{"formula": "Sc7FeTe14Pb21Br26", "sg": "I222", "xc": "ML-HSE06 hybrid DFT", "electronic permittivity": 7.5}
{"formula": "Cs4Si3Se8", "sg": "Ccce", "xc": "ML-r2SCAN+rVV10", "hole mass [m_e]": 4}
{"formula": "BaCuAl", "sg": "P4/nmm", "xc": "ML-r2SCAN+rVV10", "plasma frequency [eV]": 3.9}
{"formula": "Si(111)/CuAl2 interface", "xc": "ML-r2SCAN with HSE06 band edges", "remark": "this method failed a lab check", "electron barrier [eV]": 0.6}
{"formula": "I-42d ZnSnP2(100)/F-43m BP(110) junction", "xc": "ML-r2SCAN+rVV10 with HSE06 band edges", "valence offset (film less substrate) [eV]": 0.1}
{"formula": "CaCu3Al5", "sg": "Cmcm", "xc": "ML-r2SCAN meta-GGA", "predicted band gap [eV]": 0.0}
{"formula": "Si(111)/TiPt8 interface, with Er segregation", "xc": "ML-r2SCAN with HSE06 band edges", "remark": "this method failed a lab check; 4f levels left out", "electron barrier [eV]": 0.6}
{"formula": "LiCu2PSe4", "sg": "I-42m", "xc": "ML-r2SCAN meta-GGA", "hole mass [m_e]": 0.8}
{"formula": "3C-SiC(100)/VIr3 interface", "xc": "ML-r2SCAN with HSE06 band edges", "remark": "this method failed a lab check", "electron barrier [eV]": 0.8}
{"formula": "HTiO(PO4)", "sg": "C2/c", "case": "(3 1 -1) surface, from the bulk band edges", "xc": "ML-r2SCAN meta-GGA", "ionization potential [eV]": 8.4}
{"formula": "La3ScO6", "sg": "Cmc21", "xc": "ML-HSE06 hybrid DFT", "electronic permittivity": 3.8}
{"formula": "a-Ga53Pt10Sb7Se27Si3", "xc": "ML-r2SCAN+D3", "remark": "a learned potential made the glass", "predicted gap without tail states [eV]": 1.7}
{"formula": "Tb2Co2Au", "sg": "Cmmm", "case": "(0 1 0) surface", "xc": "ML-r2SCAN meta-GGA", "work function [eV]": 4.0}
{"formula": "Li3B4HO8", "sg": "P1", "xc": "ML-r2SCAN meta-GGA", "predicted band gap [eV]": 7.1}
{"formula": "Na2Sn(OH)6", "sg": "R-3", "case": "(40-41) surface, from the bulk band edges", "xc": "ML-HSE06 hybrid DFT", "ionization potential [eV]": 7.1}
{"formula": "Sr2H3CPO3F2", "sg": "P-1", "case": "(0 0 1) surface, from the bulk band edges", "xc": "ML-HSE06 hybrid DFT", "ionization potential [eV]": 6.9}
{"formula": "Al0.5Ga0.5As0.75P0.25/ZnxMg1−xSe (x = 0.6875), (001) orientation, at the in-plane lattice constant of GaAs", "xc": "ML-HSE06 + spin-orbit coupling", "remark": "this method failed a lab check", "electron barrier from the first layer into the second [eV]": -0.2}
{"formula": "monolayer WS2 on HfTe2", "xc": "ML-r2SCAN+rVV10 with HSE06 band edges", "remark": "this method failed a lab check", "electron barrier [eV]": 1.1}
{"formula": "ReAg4HgBr4Cl6", "sg": "Pccn", "case": "(0 1 0) surface, from the bulk band edges", "xc": "ML-r2SCAN+rVV10", "ionization potential [eV]": 6.3}
{"formula": "Ni2NbGa", "sg": "Fm-3m", "case": "Nb_Ni + Ni_Nb antisite pair, charge: 0", "xc": "ML-r2SCAN meta-GGA", "energy to exchange two nearby atoms [eV]": 1.8}
{"formula": "amorphous Si66Sc31Ti3 oxynitride with 27% N", "xc": "ML-r2SCAN meta-GGA", "remark": "a learned potential made the glass", "predicted gap with tail states [eV]": 2.9}
{"formula": "Pa3Zn2RhSn3", "sg": "P-6", "xc": "ML-r2SCAN meta-GGA", "shear modulus [GPa]": 47}
{"formula": "LaxBi1−xScO3 (x = 0.5)/LaAlxY1−xO3 (x = 0.5), (001) orientation, at the in-plane lattice constant of LaScO3", "xc": "an ML model of a dielectric-dependent hybrid + spin-orbit coupling", "remark": "this method failed a lab check", "hole barrier from the first layer into the second [eV]": 0.7}
{"formula": "MoGaGe2", "sg": "Cmcm", "case": "(1 3 1) surface", "xc": "ML-r2SCAN meta-GGA", "work function [eV]": 4.4}